Surrogate-model predictions

Q: What does ML-estimated HSE give for N incorporated on the O sublattice paired with a Fe interstitial in monoclinic zirconium dioxide (remark: shallow levels aren't counted)?
A: The E(0/1+) - E_VBM is 2.95 eV.

Q: What does ML-predicted r²SCAN give for migration of the Si interstitial in gallium antimonide (q = +2)?
A: The migration barrier is 0.93 eV.